Approximate values from a learned model for known or invented materials (not first-principles results).

We ran ML-DD-RSH-CAM on As vacancy in Rb2AsF5 in Cmcm (remark: further charges may be stable) and found that its transition level above valence band (+1/0) is 3.31 eV.
We ran ML-HSE06 hybrid DFT on Zn on K's site in KLuZnTe3 in Cmcm (remark: further charges may be stable) and found that its transition level above valence band (+1/0) is 0.82 eV.
We ran ML-HSE06 hybrid DFT on the point defect H_{i} in CsFeS2 in Pna21 (remark: further charges may be stable) and found that its transition level above valence band (+1/0) is 1.51 eV.
We ran ML-HSE06 hybrid DFT on the point defect La_{Ba} in BaO in P63/mmc (remark: further charges may be stable) and found that its transition level above valence band (+1/0) is 3.82 eV.
We ran ML-HSE06 hybrid DFT on the point defect Cs_{i} in Cs3AlAs2 in P-1 (remark: further charges may be stable) and found that its transition level above valence band (+1/0) is 1.10 eV.
When Rh on Mg's site in MgSnN2 in I-42d is calculated with ML-r²SCAN with HSE06 band edges (remark: further charges may be stable), the transition level above valence band (+1/0) is 1.76 eV.
When the point defect v_{O} in Sr9Ag2Zn4O14 in C2/m is calculated with ML-DD-RSH-CAM (remark: further charges may be stable), the transition level above valence band (+1/0) is 2.87 eV.
We ran ML-r²SCAN with HSE06 band edges on O vacancy in Ba10Sn6Ge9O40 in I4/mmm (remark: further charges may be stable) and found that its transition level above valence band (+1/0) is 2.54 eV.
We ran ML-r²SCAN with HSE06 band edges on the point defect Si_{As} in KSi3As3 in Pbam (remark: further charges may be stable) and found that its transition level above valence band (+1/0) is 0.18 eV.
When the point defect v_{S} in Zn6TeS5 in C2/m is calculated with ML-DD-RSH-CAM (remark: further charges may be stable), the transition level above valence band (+1/0) is 1.46 eV.
When Mo on Ta's site in CsTa3O6(SeO3)2 in P-3m1 is calculated with ML-DD-RSH-CAM (remark: further charges may be stable), the transition level above valence band (+1/0) is 3.32 eV.
We ran ML-HSE06 hybrid DFT on the point defect F_{O} in SrCa2O3 in P-3m1 (remark: further charges may be stable) and found that its transition level above valence band (+1/0) is 5.06 eV.
When the point defect Al_{Mg} in MgGa2SiAs4 in I-42m is calculated with ML-r²SCAN with HSE06 band edges (remark: further charges may be stable), the transition level above valence band (+1/0) is 1.58 eV.
When Sb on Ge's site in GeSi7 in P-43m is calculated with ML-r²SCAN with HSE06 band edges (remark: further charges may be stable), the transition level above valence band (+1/0) is 0.92 eV.
When the point defect F_{S} in MgS in Fm-3m is calculated with ML-r²SCAN with HSE06 band edges (remark: further charges may be stable), the transition level above valence band (+1/0) is 3.65 eV.
We ran ML-HSE06 hybrid DFT on the point defect Rh_{i} in RhTiSbO6 in P312 (remark: further charges may be stable) and found that its transition level above valence band (+1/0) is 2.08 eV.
We ran ML-r²SCAN with HSE06 band edges on the point defect v_{O} in Ba2CrRuO6 in R-3m (remark: further charges may be stable) and found that its transition level above valence band (+1/0) is 1.58 eV.
When Sb on Ge's site in Ba2MgGe2O7 in P-421m is calculated with ML-r²SCAN with HSE06 band edges (remark: further charges may be stable), the transition level above valence band (+1/0) is 3.39 eV.
When the point defect Sm_{Ca} in SrCaSn in Pnma is calculated with ML-r²SCAN with HSE06 band edges (remark: further charges may be stable; 4f levels left out), the transition level above valence band (+1/0) is 0.67 eV.
When the point defect As_{Si} in garnet-type Ca3In2Si3O12 is calculated with ML-HSE06 hybrid DFT (remark: further charges may be stable), the transition level above valence band (+1/0) is 4.33 eV.
When the point defect N_{O} in Ba3In2O6 in I4/mmm is calculated with ML-HSE06 hybrid DFT (remark: further charges may be stable), the transition level above valence band (+1/0) is 0.65 eV.
When the point defect Ga_{i} in HgGa2O4 in C2/m is calculated with ML-r²SCAN with HSE06 band edges (remark: further charges may be stable), the transition level above valence band (+1/0) is 2.77 eV.
When the point defect Te_{Sb} in HgGaSbTe in R3m is calculated with ML-HSE06 hybrid DFT (remark: further charges may be stable), the transition level above valence band (+1/0) is 0.26 eV.
When the point defect Sc_{Fr} in SrScFrTe3 in Cmcm is calculated with ML-HSE06 hybrid DFT (remark: further charges may be stable), the transition level above valence band (+1/0) is 1.39 eV.
We ran ML-r²SCAN with HSE06 band edges on the point defect H_{i} in Ga2O3 in Pbcn (remark: further charges may be stable) and found that its transition level above valence band (+1/0) is 4.32 eV.
We ran ML-r²SCAN with HSE06 band edges on the point defect Cl_{F} in ZnAu2F8 in P21/c (remark: further charges may be stable) and found that its transition level above valence band (+1/0) is 0.81 eV.
When the point defect Se_{P} in P in Cmce is calculated with ML-HSE06 hybrid DFT (remark: further charges may be stable), the transition level above valence band (+1/0) is 0.14 eV.
We ran ML-HSE06 hybrid DFT on the point defect v_{N} in Li3InN2 in P21/c (remark: further charges may be stable) and found that its transition level above valence band (+1/0) is 2.28 eV.
We ran ML-HSE06 hybrid DFT on the point defect Mo_{As} in SiAs2 in Pbam (remark: further charges may be stable) and found that its transition level above valence band (+1/0) is 0.26 eV.
When Na on Ba's site in Ba2Y2O5 in C2/m is calculated with ML-DD-RSH-CAM (remark: further charges may be stable), the transition level above valence band (+1/0) is 1.31 eV.
When Y on Hg's site in HgCdO2 in R-3m is calculated with ML-HSE06 hybrid DFT (remark: further charges may be stable), the transition level above valence band (+1/0) is 1.63 eV.
We ran ML-HSE06 hybrid DFT on Bi on K's site in K2TiO3 in Cmcm (remark: further charges may be stable) and found that its transition level above valence band (+1/0) is 4.03 eV.